Surrogate-model predictions

At the ML-estimated HSE06 level, the Ge$_{Al}$–Re$_{Al}$ center in theta-Al$_2$O$_3$ shows a binding energy E$_b$ ((Ge$_{Al}$-Re$_{Al}$) (q = -1) formed from Ge$_{Al}$ (q = -1) + Re$_{Al}$ (q = 0), > 0 is attractive) of 0.5 eV.
At the surrogate HSE06 level, Ta on Hf's site next to interstitial Co in monoclinic HfO2 [P21/c] (remark: shallow levels aren't counted) shows a (1-/2-) double acceptor level above the valence band of 5.41 eV.
At the estimated HSE06 level, F on N's site next to a vacancy of N in wurtzite GaN [P63mc] shows a binding energy E$_b$ (n-type limit, E$_F$ = E$_c$, > 0 is attractive) of 0.88 eV.
According to ML-estimated HSE06, the Cu$_{i}$–F$_{i}$ center in zinc-blende Si$_{0.5}$Ge$_{0.5}$ (ordered alloy structure) has a binding energy E$_b$ (neutral pair from neutral constituents, > 0 is attractive) of 1.66 eV.
At the surrogate HSE06 level, the Li$_{In}$–Ti$_{In}$ center in InP shows a binding energy E$_b$ (n-type limit, E$_F$ = E$_c$, > 0 is attractive) of 0.35 eV.
At the ML-predicted HSE06 level, the Fe$_{Al}$–Ti$_{Al}$ center in AlN shows a binding energy E$_b$ ((Fe$_{Al}$-Ti$_{Al}$) (q = 0) formed from Fe$_{Al}$ (q = -1) + Ti$_{Al}$ (q = +1), > 0 is attractive) of 0.85 eV.
At the ML-HSE06 level, the Ag$_{C}$–C$_{Si}$ center in 3C-CSi shows a binding energy E$_b$ ((Ag$_{C}$-C$_{Si}$) (q = +2) formed from Ag$_{C}$ (q = +2) + C$_{Si}$ (q = 0), > 0 is attractive) of 2.36 eV.
According to surrogate HSE06, the F$_{Se}$–P$_{Se}$ center in 2H-Se$_2$W [P6$_3$/mmc, hexagonal] has a binding energy E$_b$ (neutral pair from neutral constituents, > 0 is attractive) of 1.29 eV.
At the ML-estimated HSE06 level, titanium-vacancy-assisted migration of titanium-site iron in rutile O$_2$Ti [P4$_2$/mnm, tetragonal] (net charge -5) shows a migration barrier of 1.66 eV.
At the ML-predicted HSE06 level, the C$_{O}$–Na$_{i}$ center in monoclinic ordered Hf$_{0.5}$Zr$_{0.5}$O$_2$ [Pc, monoclinic] (ordered alloy structure) shows a binding energy E$_b$ (neutral pair from neutral constituents, > 0 is attractive) of 2.67 eV.
At the estimated r2SCAN level, diffusion of interstitial tin in ordered zinc-blende In$_{0.5}$Ga$_{0.5}$As [P-4m2, tetragonal] (net charge 0) shows a migration barrier of 0.61 eV.
According to estimated HSE06, As on In's site next to Cl on O's site in bixbyite In2O3 [Ia-3] has a binding energy E$_b$ (n-type limit, E$_F$ = E$_c$, > 0 is attractive) of 0.52 eV.
At the ML-HSE06 level, Hf on Al's site next to Sn on Al's site in rhombohedral LaAlO3 [R-3c] (remark: shallow levels aren't counted) shows a (1+/0) donor level above the valence band of 5.22 eV.
According to surrogate HSE06, the Hf$_{Mg}$–N$_{O}$ center in MgO has a binding energy E$_b$ ((Hf$_{Mg}$-N$_{O}$) (q = +1) formed from Hf$_{Mg}$ (q = +2) + N$_{O}$ (q = -1), > 0 is attractive) of 1.79 eV.
At the ML-predicted HSE06 level, the Fe$_{Si}$–Re$_{Si}$ center in alpha-quartz O$_2$Si [P3$_2$21, trigonal] (remark: shallow levels aren't counted) shows a (1+/0) donor level above the valence band of 2.46 eV.
At the estimated HSE06 level, the Ga$_{C}$–H$_{i}$ center in cubic diamond (C) shows a binding energy E$_b$ ((Ga$_{C}$-H$_{i}$) (q = -2) formed from Ga$_{C}$ (q = -1) + H$_{i}$ (q = -1), > 0 is attractive) of -1.27 eV.